Within ML-r2SCAN with HSE06 band edges, N_Te in CaTe2O5 [#14] (in the growth regime where the defect forms most readily) (remark: further charges may be stable) is found to have a formation energy with Fermi level in mid gap of 3.3 eV. Se_i in Li2LaYSe4 [#10] (in the growth regime where the defect forms most readily) was studied in ML-r2SCAN+rVV10 with HSE06 band edges (remark: further charges may be stable), where its formation energy with Fermi level in mid gap equals 1.4 eV. Ga on C's site in MgC2 [P43212] (in the growth that favours it most) was studied in ML-r2SCAN with HSE06 band edges (remark: further charges may be stable), where its formation energy with Fermi level in mid gap equals 3.5 eV. H_i in PbI2 [#176] was studied in an ML model of the study of a defect (r2SCAN+rVV10, against HSE06's band edges) (remark: further charges may be stable), where its defect's formation energy in mid-gap, under the growth that favours it equals 1.9 eV. Within ML-r2SCAN with HSE06 band edges, Cu on Mg's site in MgSiO3 [C2/c] (in the growth that favours it most) (remark: further charges may be stable) is found to have a formation energy with Fermi level in mid gap of 0.5 eV. Cu_Zn in ZnCr2O7 [#4] was studied in an ML model of the study of a defect (r2SCAN, against HSE06's band edges) (remark: further charges may be stable), where its defect's formation energy in mid-gap, under the growth that favours it equals 0.1 eV. Within an ML model of the study of a defect (r2SCAN, against HSE06's band edges), V_O in SrCoOS [#186] (remark: further charges may be stable) is found to have a defect's formation energy in mid-gap, under the growth that favours it of 1.9 eV. Fe_Mg in ordered Mg0.125Zn0.875O [#156] (in the growth regime where the defect forms most readily) was studied in ML-r2SCAN with HSE06 band edges (remark: further charges may be stable), where its formation energy with Fermi level in mid gap equals -0.6 eV. Be on Al's site in Cu2InAlTe4 [I-4] was studied in an ML model of the study of a defect (r2SCAN+rVV10, against HSE06's band edges) (remark: further charges may be stable), where its defect's formation energy in mid-gap, under the growth that favours it equals -0.2 eV. Within ML-r2SCAN with HSE06 band edges, Sb_Sc in Cu2ScSbSe4 [#82] (in the growth regime where the defect forms most readily) (remark: further charges may be stable) is found to have a formation energy with Fermi level in mid gap of 0.2 eV. Na_Ba in Ba3Ge3AsP2O14 [#15] (in the growth regime where the defect forms most readily) was studied in ML-r2SCAN with HSE06 band edges (remark: further charges may be stable), where its formation energy with Fermi level in mid gap equals 0.1 eV. Interstitial H in Be4PoTe3 [Pmn21] was studied in an ML model of the study of a defect (r2SCAN, against HSE06's band edges) (remark: further charges may be stable), where its defect's formation energy in mid-gap, under the growth that favours it equals 1.3 eV. Mo_As in SrZr4(AsO4)6 [#148] (in the growth regime where the defect forms most readily) was studied in ML-r2SCAN with HSE06 band edges (remark: further charges may be stable), where its formation energy with Fermi level in mid gap equals 0.3 eV. Si_As in MgSiAs2 [#122] (in the growth regime where the defect forms most readily) was studied in ML-r2SCAN with HSE06 band edges (remark: further charges may be stable), where its formation energy with Fermi level in mid gap equals 1.6 eV. Br on Se's site in Mg2TeSe [I-42d] (in the growth that favours it most) was studied in ML-r2SCAN+rVV10 with HSE06 band edges (remark: further charges may be stable), where its formation energy with Fermi level in mid gap equals -0.1 eV. Within ML-r2SCAN with HSE06 band edges, H_i in NbFeO4 [#13] (in the growth regime where the defect forms most readily) (remark: further charges may be stable) is found to have a formation energy with Fermi level in mid gap of -0.1 eV. B_i in Sr3BN3 [#123] (in the growth regime where the defect forms most readily) was studied in ML-r2SCAN with HSE06 band edges (remark: further charges may be stable), where its formation energy with Fermi level in mid gap equals 0.7 eV. Within ML-r2SCAN with HSE06 band edges, vanadium incorporated on the Cd sublattice in ordered Mg0.5Cd0.5Se [#12] (in the growth regime where the defect forms most readily) (remark: further charges may be stable) is found to have a formation energy with Fermi level in mid gap of 0.4 eV. Within ML-r2SCAN+rVV10 with HSE06 band edges, Pb_Bi in BiSb3Te6 [#8] (in the growth regime where the defect forms most readily) (remark: further charges may be stable) is found to have a formation energy with Fermi level in mid gap of -0.1 eV. Within ML-r2SCAN with HSE06 band edges, F_O in Ge3TiO8 [#121] (in the growth regime where the defect forms most readily) (remark: further charges may be stable) is found to have a formation energy with Fermi level in mid gap of -0.3 eV. V_Al in CaSn(AlO3)2 [#148] (in the growth regime where the defect forms most readily) was studied in ML-r2SCAN with HSE06 band edges (remark: further charges may be stable), where its formation energy with Fermi level in mid gap equals 4.6 eV. Within ML-r2SCAN with HSE06 band edges, N on O's site in YCo(BO3)2 [C2] (in the growth that favours it most) (remark: further charges may be stable) is found to have a formation energy with Fermi level in mid gap of 3.7 eV. Within ML-r2SCAN with HSE06 band edges, Al_N in Sr3Al2N4 [#15] (in the growth regime where the defect forms most readily) (remark: further charges may be stable) is found to have a formation energy with Fermi level in mid gap of 5.7 eV. Within ML-r2SCAN+rVV10 with HSE06 band edges, V_Ag in CaAgAs [#129] (in the growth regime where the defect forms most readily) (remark: further charges may be stable) is found to have a formation energy with Fermi level in mid gap of -0.1 eV.